At the ML-r²SCAN+rVV10 level, Cl₁₁LiPu₂Ru (C2/m) (remark: without LO-TO splitting) shows a top optical phonon of 344 cm-1.

At the ML-r²SCAN level, BS₄YZn (Imma) (remark: without LO-TO splitting) shows a top optical phonon of 633 cm-1.

According to ML-r²SCAN+rVV10, Ca₃HfS₆Sr (F4̄3m) (remark: without LO-TO splitting) has a top optical phonon of 341 cm-1.

According to ML-r²SCAN, IO₄PSr₂ (P2₁/c) (remark: without LO-TO splitting) has a top optical phonon of 1127 cm-1.

At the ML-r²SCAN level, CaCrO₄ (P1̄) (remark: without LO-TO splitting) shows a top optical phonon of 991 cm-1.

At the ML-r²SCAN level, HgBeS2 (R-3m) (remark: without LO-TO splitting) shows a top optical phonon of 586 cm-1.

According to ML-r²SCAN, MgNa₂O₈P₂Ra (Cm) (remark: without LO-TO splitting) has a top optical phonon of 1108 cm-1.

According to ML-r²SCAN, Nb₃O₈Pb (Cm) (remark: without LO-TO splitting) has a top optical phonon of 864 cm-1.

At the ML-r²SCAN level, LaO₄Ta (P1̄) (remark: without LO-TO splitting) shows a top optical phonon of 847 cm-1.

According to ML-r²SCAN+rVV10, As₂H₂O₈Zr (P2₁/c) (remark: without LO-TO splitting) has a top optical phonon of 3606 cm-1.

According to ML-r²SCAN, AlInO₆W (P321) (remark: without LO-TO splitting) has a top optical phonon of 869 cm-1.

At the ML-r²SCAN+rVV10 level, AlSiS3 (P-31m) (remark: without LO-TO splitting) shows a top optical phonon of 609 cm-1.